# Output of a DFT surrogate for real and hypothetical materials (not first-principles results)

Within ML-r2SCAN, Sc5BRuRh3W (C2/c) is found to have an estimated band gap of 0.0 eV.

Within ML-r²SCAN, quasi-harmonic to first order, orthorhombic DyPdGa2 (No. 63) is found to have a direction-averaged linear expansion coefficient αL(300 K) computed with the r2SCAN functional of 13 10⁻⁶/K.